A fitted model's guesses for materials that may not exist (not simulated directly)

ML-r²SCAN+rVV10 run on Os (0001) coating on ZrO2-ended BaZrO3 (001) (cubic perovskite structure) (remark: this method failed a lab check) finished: Young contact angle θY = 128 degrees
ML-r²SCAN+rVV10 run on Cu (001) coating on Ga2O3 (11−20) (corundum structure) (remark: this method failed a lab check) finished: Young contact angle θY = 109 degrees
ML-r²SCAN+rVV10 run on Tl(0001) on B2O3(01−11) (trigonal boria structure) (remark: this method failed a lab check) finished: Young contact angle θY = 117 degrees
ML-r²SCAN+rVV10 run on Ru (0001) coating on Al-ended Ti2AlN (0001) (211 MAX structure) (remark: this method failed a lab check) finished: Young contact angle θY = 62 degrees
ML-r²SCAN+rVV10 run on Nb (110) coating on TaN (10−11) (ε-TaN structure) (remark: this method failed a lab check) finished: Young contact angle θY = 53 degrees
ML-r²SCAN+rVV10 run on Pt (111) coating on Ta-ended TaN (10−11) (tungsten carbide structure) (remark: this method failed a lab check) finished: Young contact angle θY = 1 degrees
ML-r²SCAN+rVV10 run on Rh (111) coating on BaO-ended BaTiO3 (001) (cubic perovskite structure) (remark: this method failed a lab check) finished: Young contact angle θY = 135 degrees
ML-r²SCAN+rVV10 run on Ir (111) coating on W-ended W2B (001) (CuAl2 structure) (remark: this method failed a lab check) finished: Young contact angle θY = 3 degrees
ML-r²SCAN+rVV10 run on La (111) coating on B-ended HfB2 (0001) (aluminium diboride structure) (remark: this method failed a lab check) finished: Young contact angle θY = 1 degrees
ML-r²SCAN+rVV10 run on Rh(111) on Mo-ended Mo3Si(001) (A15 structure) (remark: this method failed a lab check) finished: Young contact angle θY = 37 degrees
ML-r²SCAN+rVV10 run on Cd (0001) coating on KCl (001) (rock salt structure) (remark: this method failed a lab check) finished: Young contact angle θY = 114 degrees
ML-r²SCAN+rVV10 run on Ga(010) on WO3(001) (monoclinic tungsten trioxide structure) (remark: this method failed a lab check) finished: Young contact angle θY = 108 degrees
ML-r²SCAN+rVV10 run on CuAu (101) coating on TiSi-ended Ti5Si3 (10−11) (Mn5Si3 structure) (remark: this method failed a lab check) finished: Young contact angle θY = 3 degrees
ML-r²SCAN+rVV10 run on TiN (001) coating on LiTaO3 (11−20) (lithium niobate structure) (remark: this method failed a lab check) finished: Young contact angle θY = 94 degrees
ML-r²SCAN+rVV10 run on Ag (111) coating on SiO2 (101) (α-cristobalite structure) (remark: this method failed a lab check) finished: Young contact angle θY = 139 degrees
ML-r²SCAN+rVV10 run on Bi (0001) coating on Mo5Si3 (101) (W5Si3 structure) (remark: this method failed a lab check) finished: Young contact angle θY = 0 degrees
ML-r²SCAN+rVV10 run on Ag (001) coating on YAlO3 (001) (orthorhombic perovskite structure) (remark: this method failed a lab check) finished: Young contact angle θY = 107 degrees
ML-r²SCAN+rVV10 run on Co (0001) coating on La2O3 (0001) (A-type sesquioxide structure) (remark: this method failed a lab check) finished: Young contact angle θY = 121 degrees
ML-r²SCAN+rVV10 run on Pt(001) on HfSi(210) (FeB structure) (remark: this method failed a lab check) finished: Young contact angle θY = 11 degrees
ML-r²SCAN+rVV10 run on Pb(001) on Ta-ended TaN(10−11) (tungsten carbide structure) (remark: this method failed a lab check) finished: Young contact angle θY = 0 degrees
ML-r²SCAN+rVV10 run on Zn (0001) coating on Ta2O5 (100) (B-type pentoxide structure) (remark: this method failed a lab check) finished: Young contact angle θY = 99 degrees
ML-r²SCAN+rVV10 run on Os(0001) on Y2Si2O7(110) (thortveitite structure) (remark: this method failed a lab check) finished: Young contact angle θY = 132 degrees
ML-r²SCAN+rVV10 run on Fe (110) coating on N-ended MoN (11−20) (δ-MoN structure) (remark: this method failed a lab check) finished: Young contact angle θY = 86 degrees
ML-r²SCAN+rVV10 run on In (101) coating on LaPO4 (001) (monazite structure) (remark: this method failed a lab check) finished: Young contact angle θY = 96 degrees